Please note that all values here are machine-learned estimates of the indicated method's results, not actual calculations or measurements. Some random noise has been added.

If you need the binding energy E_b (neutral pair from neutral constituents, energy released on pairing) for the sulfur-manganese pair (S(i)–Mn(i)) in diamond-cubic germanium (Fd-3m, no. 227), ML-DFT-HSE06 gives 1.72 eV.
ML-DFT-HSE06 predicts the binding energy (positive if they attract) (between neutral defects) for gold in an interstitial position adjacent to copper on a lattice site (Au_i–Cu_Ge) in Ge to be 1.98 eV.
What does ML-DFT-HSE06 give for the interstitial trapping energy of diamond cubic elemental silicon containing B at an interstitial site attached to a vacancy decorated with one As on adjacent substitutional sites (remark: all defects neutral)? about 6.6 eV.
Applied to a monovacancy with one Sn and one C substituted in its first shell in germanium (Ge), ML-DFT-HSE06 gives the total neutral-cluster binding energy as 0.8 eV.
